Machine-learning estimates, not calculations

An As-for-C substitution complexed with a Mg-for-Si substitution in 4H-SiC was studied in estimated hybrid DFT (HSE06), where its binding energy E_b for (As_C-Mg_Si)•• from As_C• + Mg_Si• (positive if bound) equals 0.41 eV.